# Machine-learning estimates for known or invented materials (not first-principles results)

Crystal  Method  Remark  Result
Ge0.9375Si0.0625/Si0.71875Ge0.1875Sn0.09375 heterojunction, coherently strained to (110)-oriented Si  ML-HSE06 with spin–orbit coupling  this method failed a lab check  conduction band offset ΔEc (positive if lower in Si0.0625Ge0.9375) -0.28 eV
Al0.125Ga0.875As0.375P0.625/In0.5625Al0.375Ga0.0625P on AlAs(001)  ML-HSE06 with spin–orbit coupling  this method failed a lab check  conduction band offset ΔEc (positive if lower in Al0.125Ga0.875As0.375P0.625) 0.08 eV